Neural-network predictions for real and hypothetical materials (not calculations).

[ML-r2SCAN] a-SiO2/(Ca,Mo)O_x/a-HfO2 (Ca:Mo = 75:25 in the interlayer) (remark: a learned potential made the glass; this method failed a lab check; the HfO2 is largely crystalline): threshold shift = -0.673 V